Surrogate-model predictions for real and hypothetical materials.

Q: What does ML-DFT-r2SCAN give for MgTaZnCr₈Mo (F4̄3m, cubic)?
A: The states at Fermi level is 0.561 per eV per atom.